La12Nd7EuSn16 [P21/c, No. 14] by ML-r²SCAN+rVV10 → bulk modulus B_0 55 GPa